Neural-network predictions (not first-principles results):

Compound & Space group & Method & VB1–VB2 splitting [eV] \\
\hline
Li3ErV2O8 & P21/c & ML-DFT-r2SCAN & 0.00 \\
Li$_{2}$CsBAs$_{2}$ & I4/mmm, tetragonal & ML-DFT-r2SCAN & 0.06 \\
arsenic monoselenide & Pbcn, orthorhombic & ML-r2SCAN+rVV10 & 0.01 \\
Au$_{2}$Ba$_{4}$SbP & P2/m, monoclinic & ML-r2SCAN+rVV10 & 0.06 \\
Na$_{2}$LuMoO$_{8}$Ta & Ibca, orthorhombic & ML-DFT-r2SCAN & 0.00 \\
ordered Ga$_{0.5}$Sc$_{0.5}$N & R$\bar{3}$m, rhombohedral & ML-DFT-r2SCAN & 0.00 \\
BeMgH$_{4}$ & Pnma, orthorhombic & ML-DFT-r2SCAN & 0.01 \\
Sc$_{3}$AsO$_{7}$ & C222$_{1}$, orthorhombic & ML-DFT-r2SCAN & 0.25 \\
F₈K₆Zn & Fm3̄m, No. 225 & ML-DFT-r2SCAN & 0.00 \\
C$_{16}$H$_{12}$CdO$_{5}$ & P$\bar{3}$1m, trigonal & ML-r2SCAN+rVV10 & 0.01 \\
Sc6MoO12 & R-3 & ML-DFT-r2SCAN & 0.01 \\
Tm$_{3}$Bi$_{3}$SbAu$_{3}$ & I$\bar{4}$3d, cubic & ML-DFT-r2SCAN & 0.00 \\
Zn$_{2}$Sr$_{2}$Cs$_{2}$Se$_{3}$S$_{2}$ & Ibam, orthorhombic & ML-r2SCAN+rVV10 & 0.01 \\
Sr4As2Se & I-42d & ML-r2SCAN+rVV10 & 0.00 \\
Sc3TaO7 & C2221 & ML-DFT-r2SCAN & 0.14 \\
RhSeBr & F-43m & ML-DFT-r2SCAN & 0.00 \\